CuPd (110) coating on MgWO4 (−111) by ML-r²SCAN+rVV10 (remark: this method failed a lab check) -> work of separation 0.87 J/m²